Compound; Symmetry; System; Method; Result
Ca1 Ga1 In1 O4; Cmcm; -; ML-r²SCANh; mass density 5.12 g/cm^3
P42/mnm MoO2(100) on Pnma GeSe(001); -; -; ML-r²SCAN+rVV10; smallest cross-interface atomic separation 2.26 angstrom
La4GaPTe2; P2/m; -; ML-r²SCAN+rVV10; imaginary part of the interband dielectric function at 1 eV 17.1
Au8 Cu6 Er1 U1; P4/mmm; -; ML-DFT (r2SCAN); C11 179 GPa
Am1 O8 P2 Rb3; P-3m1; -; ML-r²SCAN shifted to the HSE06 gap; index of refraction at 589 nm 1.61
Ni5 Pt1 Zn6; Cmmm; -; ML-DFT (r2SCAN); C12 99 GPa
Ca2Ag2SeOF2; P31m; -; ML-DFT (r2SCAN); phonon free energy Fph(50 K) 34.6 meV/atom
Sr2B5O9(OH)·H2O; P1; T/K = 300; ML-DFT (r2SCAN); phononic thermal diffusivity 1.22 mm²/s
La1 O9 Y5; P21/c; -; ML-DFT (r2SCAN); C66 70.3 GPa
Ca1 H6 N2 O10 Re2 Si1; P-1; -; ML-r²SCAN+rVV10; C66 15.1 GPa
Ga1 In1 Pd1 Sr1; R3m; -; ML-DFT (r2SCAN); CIELAB lightness 78.0
As4 I1 O6 Rb1; P6/mmm; -; ML-r²SCAN+rVV10; phonon free energy Fph(100 K) 52.9 meV/atom
Ir2 La3 Sb2; Cmcm; -; ML-DFT (r2SCAN); Poisson ratio 0.331
Cd6F5Cl7; Amm2; -; ML-r²SCAN+rVV10; splitting between the lowest and second-lowest conduction bands 1.87 eV
Al4 Ga1 Ni1; P4/nmm; -; ML-DFT (r2SCAN); predicted band gap including spin-orbit coupling 0.00 eV
orthorhombic GdInO3; -; -; ML-DFT (r2SCAN); c-axis hole effective mass 2.53 m0